Crystal, Space group, System, Method, Remark, Transition level above valence band (+1/0) [eV]
tetragonal PbTiO4, P4/nbm, substitutional Bi impurity at the Pb site, ML-DFT-HSE06, further charges may be stable, 1.76